Machine-learning estimates, not calculations

WC-type zirconium monotelluride (10-11) on top of orthorhombic indium(I) iodide (010) by ML-r²SCAN+rVV10 (remark: this method failed a lab check: work of separation) → work of separation 1.03 J m-2
Fm-3m Al(111) on Pnma SrTa2O6(101) by ML-r²SCAN+rVV10 (remark: this method failed a lab check: work of separation) → work of separation 0.82 J m-2
Pm-3m ScPt(110) on P42/mnm MnF2(100) by ML-r²SCAN+rVV10 (remark: this method failed a lab check: work of separation) → work of separation 1.92 J m-2
P63/mmc Er(0001) on Cmcm Al2TiO5(010) by ML-r²SCAN+rVV10 (remark: this method failed a lab check: work of separation) → work of separation 2.33 J m-2
orthorhombic cobalt digermanide (110) on top of rhombohedral molybdenum disulfide (0001) by ML-r²SCAN+rVV10 (remark: this method failed a lab check: work of separation) → work of separation 0.83 J m-2
Fm-3m Co(100) on P6/mmm YB2(10-11) by ML-r²SCAN+rVV10 → work of separation 3.58 J m-2
cubic SrTl (100) on top of cubic strontium zirconate (110) by ML-r²SCAN+rVV10 (remark: this method failed a lab check: work of separation) → work of separation 1.01 J m-2
I4/mcm Ni2B(110) on P63/mmc Sc2O2S(0001) by ML-r²SCAN+rVV10 (remark: this method failed a lab check: work of separation) → work of separation 1.36 J m-2